1. MgCO3 (10−14) covered by Pb (111): ML-r2SCAN+rVV10 (remark: this method failed a lab check) work of separation 0.3 J/m²
2. Cd0.375Zn0.625Te/ZnTe, pseudomorphic on Zn0.75Cd0.25Te(001): ML-HSE06 + spin-orbit coupling (remark: this method failed a lab check) electron barrier from the first layer into the second 0.3 eV
3. tetragonal MgIn2SN4 (I-4, no. 82): ML-r2SCAN meta-GGA electronic permittivity by r2SCAN 5.9
4. orthorhombic Pt3Te2 (Ibam, no. 72): ML-r2SCAN meta-GGA predicted band gap 0.0 eV